Machine-learning estimates, not calculations

[ML-HSE06] SiC [P63mc], Na_Si–V_Si complex in charge state +1, 4H: migration barrier = 5.17 eV
[ML-estimated HSE06] wurtzite GaN, Mg occupying one Ga site and substitutional Na on the Ga site side by side (remark: shallow levels aren't counted): -1/-2 level, VBM-referenced = 1.03 eV
[ML-estimated r2SCAN] rutile GeO2, interstitial Sb atoms in the +3 charge state: migration barrier = 1.71 eV
[estimated HSE06] ZnS, interstitial Co, q = +1, zinc-blende: migration barrier = 0.62 eV
[surrogate r2SCAN] HfO2 [P21/c], N interstitial, q = -1, monoclinic: rate-limiting migration barrier = 1.88 eV
[ML-HSE06] zinc-blende ZnTe, diffusing W interstitials carrying total charge +2: migration barrier = 0.9 eV
[ML-HSE06] α-Al2O3 [R-3c], nearest-neighbor pair of an Al vacancy and Be on the Al site: binding energy (attraction positive) for Be_Al(-1) + v_Al(-1) → Be_Al–v_Al(-2) = 0.41 eV
[ML-predicted r2SCAN] rock-salt TiN, F_Ti bound to a nearest-neighbour Ti vacancy: migration barrier = 3.39 eV
[surrogate HSE06] rutile SnO2, substitutional Y on the Sn site next to Mg at a site normally held by Sn: binding energy for all-neutral constituents = 1.44 eV
[ML-predicted r2SCAN] orthorhombic NiSi, Sb_Si-V_Si pair: rate-limiting migration barrier = 1.77 eV
[ML-predicted HSE06] Hf0.5Zr0.5O2 in hafnia's polar orthorhombic form, with Hf and Zr in alternate (001) planes, Al atom occupying a Hf site next to Si on the Zr site (remark: shallow levels aren't counted): +1/0 level below the conduction band minimum = 4.62 eV
[ML-HSE06] cuprite Cu2O, N substituting for O next to a single C interstitial (remark: shallow levels aren't counted): +1/0 level, VBM-referenced = 1.53 eV
[estimated HSE06] bixbyite In2O3, Ta replacing an In atom paired with a F atom at an interstitial site: binding energy (Fermi level at the host's own trapped hole's level) = 0.18 eV
[ML-r2SCAN] SrTiO3 [I4/mcm], nitrogen migration by the interstitial mechanism, tetragonal, charge +5: energy barrier for diffusion (excluding formation) = 1.52 eV
[ML-r2SCAN] TiSi2, vacancy-mediated Li_Ti (V_Ti partner), C54: rate-limiting migration barrier = 3.4 eV
[ML-HSE06] zinc-blende CdTe [F-43m], F at an interstitial site in the first coordination shell of Fe occupying one Cd site (remark: shallow levels aren't counted): 0/-1 ionization level above the VBM = 0.4 eV
[surrogate r2SCAN] β-Si3N4, 0 state of As atom at an interstitial site: kinetic barrier to long-range diffusion = 0.24 eV
[ML-predicted HSE06] monoclinic ZrO2 [P21/c], one H atom in an interstitial position adjacent to Cu occupying one Zr site: binding energy of the pair in charge state -4 = -0.1 eV
[ML-predicted HSE06] 2H-WSe2, K on W's site next to a vacancy of Se (remark: shallow levels aren't counted): position of the +1/0 level above the VBM = 0.14 eV
[estimated HSE06] HfSiO4, Ta in interstitial configuration, q = 0, zircon-type: migration energy = 1.19 eV
[ML-estimated HSE06] quartz (SiO2) [P3221], nearest-neighbor pair of substitutional nitrogen on the oxygen sublattice and lithium substituting for silicon (remark: shallow levels aren't counted): +1/0 thermodynamic level (from VBM) = 2.01 eV
[ML-estimated r2SCAN] Sc2O3 [Ia-3], As migration by the vacancy mechanism, bixbyite, on O's site, paired with a vacancy of O, charge -1: migration energy = 3.67 eV
[ML-predicted r2SCAN] TiO2 [P42/mnm], +1 state of the Cr interstitial, rutile: diffusion barrier = 1.3 eV
[ML-predicted HSE06] CuAu-I ordered InGaAs2 [P-4m2], N at an As site beside B replacing a Ga atom, an ordered alloy: binding energy (positive if they attract) (B_Ga(0) + N_As(0) → B_Ga–N_As(0)) = -0.5 eV